Estimates, from a fitted model

Columns: ML-estimated atomic volume [Å³]; ML-estimated Debye temperature [kelvin]; ML-estimated heat of formation [eV per atom]; ML-estimated thermal conductivity κ [W/mK]
DyAg2Te2 (P4/nmm), 26.6 169 -0.78 0.62
O5 Te4 V1, 18.30 220 -1.21 1.97
Li3 Lu1 O9 Si3, 11.36 566 -3.12 3.64
Cr1 I2 K1 O7, 15.78 258 -1.11 1.24
Li0.9Zn0.02Ge1.98Ga0.1N3, 11.34 629 -0.50 17.1
B1 Pt3 Sc2 Sn1, 16.08 277 -1.00 14.8
monoclinic SnTeH9C3OF5 (P2_1/c), 11.81 201 -0.94 1.05
Ag2Sn7P8I6, 28.3 180 -0.22 0.82